# Learned estimates of DFT results for materials that may not exist

an ML model of the study of adsorption in HSE06+D4 (starting from r2SCAN+rVV10's structures) run on TiCrRe2 (space group Fm-3m), (210) surface finished: adsorption energy of S by HSE06+D4 = -3.44 eV
ML-RPBE run on Pd6CrSc(102) surface (space group P4/mmm) finished: adsorption energy of N by RPBE = -0.11 eV
ML-r²SCAN run on Fe2IrGa (space group Fm-3m), (311) surface finished: adsorption energy of N by r2SCAN = -0.59 eV
ML-RPBE run on Pb3Ca3Sr2(10-13) surface (space group P63/mcm) finished: adsorption energy of O by RPBE = -1.72 eV
ML-RPBE run on Ga2IrTm(110) surface (space group Fm-3m) finished: adsorption energy of H by RPBE = -0.35 eV
an ML model of the study of adsorption in HSE06+D4 (starting from r2SCAN+rVV10's structures) run on ReY2B6(041) surface (space group Pbam) finished: adsorption energy of Cl by HSE06+D4 = -2.64 eV
ML-r²SCAN run on MgHo2(041) surface (space group Cmcm) finished: adsorption energy of H by r2SCAN = -1.10 eV
ML-RPBE run on Cu10BC(0001) surface (space group P-62m) finished: adsorption energy of H by RPBE = -0.38 eV
ML-RPBE run on NbHf4C5(110) surface (space group I4/m) finished: adsorption energy of NH by RPBE = -0.24 eV
an ML model of the study of adsorption in HSE06 (starting from r2SCAN's structures) run on Rh4O9 (space group C2/c), (31-1) surface finished: adsorption energy of H by HSE06 = -1.91 eV
ML-r²SCAN run on InNi2U(110) surface (space group Fm-3m) finished: adsorption energy of H by r2SCAN = -0.69 eV
ML-r²SCAN run on lutetium digermanate (Lu2Ge2O7) (space group Fd-3m), (110) slab finished: adsorption energy of O by r2SCAN = 1.54 eV
ML-r²SCAN run on Pt3Ta3GeSe6S8(10-10) surface (space group P-3) finished: adsorption energy of F by r2SCAN = -0.75 eV
ML-RPBE run on SnGa2Y5(110) surface (space group I4/mcm) finished: adsorption energy of N by RPBE = -2.31 eV
ML-RPBE run on NbZr3C3(001) surface (space group Cmcm) finished: adsorption energy of COOH by RPBE = -2.39 eV
ML-RPBE run on LaCZn(001) surface (space group Pnma) finished: adsorption energy of H by RPBE = -0.50 eV
ML-r²SCAN run on TcTi3O(111) surface (space group Cmc21) finished: adsorption energy of N by r2SCAN = -3.02 eV
ML-r²SCAN run on NaErTe2 (space group P-421m), (001) surface finished: adsorption energy of NH3 by r2SCAN = -0.96 eV
ML-r²SCAN run on Sn2Ir(111) surface (space group Fm-3m) finished: adsorption energy of CH3 by r2SCAN = 0.67 eV
an ML model of the study of adsorption in HSE06 (starting from r2SCAN's structures) run on V5TiB6(131) surface (space group C2/m) finished: adsorption energy of O by HSE06 = -2.15 eV
an ML model of the study of adsorption in HSE06+D4 (starting from r2SCAN's structures) run on PdRhYSb(110) surface (space group P4/nmm) finished: adsorption energy of H by HSE06+D4 = -0.75 eV
ML-RPBE run on Au2Cu6Ni4Y(100) surface (space group Cm) finished: adsorption energy of Cl by RPBE = -1.71 eV
ML-RPBE run on AuPd2AgO4(100) surface (space group P2/m) finished: adsorption energy of H by RPBE = -0.66 eV
ML-RPBE run on ZnTe (space group P63mc), (11-20) surface finished: adsorption energy of H by RPBE = 1.65 eV